At the ML-r²SCAN+rVV10 level, BL AgC2N2H2S2Br (remark: this method failed a lab check) shows a work of separation of 0.286 J/m².

At the ML-DFT (r2SCAN) level, TiLa2N3H (space group Immm) shows a predicted band gap of 0.30 eV.

According to ML-r²SCAN+rVV10, Si7H6O3S (space group P21/c) has a hole mass of 1.99 m_e.

According to ML-DFT (r2SCAN), CdNbO16I5 (space group Cc) has an energy of formation of -0.77 eV/atom.

According to ML-r²SCAN+rVV10, PtAs2(100) on an AgInSe2(101) substrate (remark: this method failed a lab check) has a work of separation of 0.88 J/m².

At the ML-HSE06 with spin–orbit coupling level, Cd0.625Mg0.375S0.75Te0.25/AlAs0.625Sb0.375 on InP(001) (remark: this method failed a lab check) shows a hole barrier from the first layer into the second of -0.98 eV.

According to ML-HSE06 with spin–orbit coupling, the In0.125Al0.3125Ga0.5625As–Ge heterointerface, coherently strained to (001)-oriented InP (remark: this method failed a lab check) has an electron barrier from the first layer into the second of -0.28 eV.

At the ML-r²SCAN with HSE06 band edges level, Ti(i) in TiBe5N4 (space group Pmmn) (remark: further charges may be stable) shows a transition level above valence band (+1/0) of 1.74 eV.

According to ML-DFT (r2SCAN), La4Si3Ni4Ge2 (space group Cm) has a bulk modulus of 88 GPa.

At the ML-DFT (r2SCAN) level, a (102)-oriented surface of Ag2Al4IrEu (space group P4/mmm) shows a surface energy of 1.21 J/m2.

At the ML-DFT (r2SCAN) level, BaSb2O6 (space group P-31m) shows an electronic permittivity of 3.23.

At the ML-hybrid DFT (HSE06) level, HgMgAs4Se12 (space group R3) shows an electronic permittivity of 7.44.

According to ML-r²SCAN with HSE06 band edges, Ge(As) in IrRhHf2As2 (space group Pm) (remark: further charges may be stable) has a transition level above valence band (0/-1) of 0.00 eV.

At the ML-DFT (r2SCAN) level, TcCs3H8 (space group I-42m) shows a hole mass of 14.0 m_e.

According to ML-r²SCAN+rVV10 with HSE06 band edges, the Zn(10-10)/ML SnSe2 junction (remark: this method failed a lab check) has an electron barrier of 0.06 eV.

At the ML-r²SCAN+rVV10 level, amorphous Hf58Ta42 oxide (remark: a learned potential made the glass) shows a density of 8.76 g/cm³.